Surrogate-model predictions for materials that may not exist (not first-principles results):

Ir2Sn3 (space group P-3m1), Sn and Ir on each other's sites, charge: 0
functional: ML-DFT-r2SCAN
total energy change on exchanging the positions of two nearby atoms: 2.5 eV

IrBi2Ra4S2O15 (space group C2), Ir/Ra site exchange, charge: 0
functional: ML-DFT-r2SCAN
total energy change on exchanging the positions of two nearby atoms: 4.3 eV

cubic GaCo (space group Pm$\bar{3}$m, No. 221), Ga_Co + Co_Ga antisite pair, charge: 0
functional: ML-DFT-r2SCAN
total energy change on exchanging the positions of two nearby atoms: 2.4 eV

orthorhombic TiZr$_{2}$N$_{3}$ (space group Immm, No. 71), Ti_Zr + Zr_Ti antisite pair, charge: 0
functional: ML-DFT-r2SCAN
total energy change on exchanging the positions of two nearby atoms: -0.2 eV

orthorhombic CrZnO$_{4}$ (space group Cmcm, No. 63), Zn_Cr + Cr_Zn antisite pair, charge: 0
functional: ML-r²SCAN+U
total energy change on exchanging the positions of two nearby atoms: 4.0 eV

orthorhombic TcRe$_{3}$V$_{12}$ (space group Cmmm, No. 65), Re_Tc + Tc_Re antisite pair, charge: 0
functional: ML-DFT-r2SCAN
total energy change on exchanging the positions of two nearby atoms: -0.2 eV

monoclinic ZnAuNiLa$_{2}$ (space group P2$_{1}$/m, No. 11), Ni_La + La_Ni antisite pair, charge: 0
functional: ML-DFT-r2SCAN
total energy change on exchanging the positions of two nearby atoms: 3.0 eV

Cs5RbF6 (space group C2/m), F and Cs on each other's sites, charge: 0
functional: ML-DFT-r2SCAN
total energy change on exchanging the positions of two nearby atoms: 3.2 eV

tetragonal CaMg$_{15}$O$_{16}$ (space group P4/mmm, No. 123), Mg_Ca + Ca_Mg antisite pair, charge: 0
functional: ML-DFT-r2SCAN
total energy change on exchanging the positions of two nearby atoms: -0.3 eV

La4TaFeSi4 (space group R3m), Fe and Ta on each other's sites, charge: 0
functional: ML-DFT-r2SCAN
total energy change on exchanging the positions of two nearby atoms: 0.7 eV

Ga1 Na1 Te2 (space group I4/mcm), Na_Ga–Ga_Na double antisite, charge: 0
functional: ML-r²SCAN+rVV10
total energy change on exchanging the positions of two nearby atoms: 2.2 eV

Y5RuCa2 (space group I4/mmm), Ru and Y on each other's sites, charge: 0
functional: ML-DFT-r2SCAN
total energy change on exchanging the positions of two nearby atoms: 3.0 eV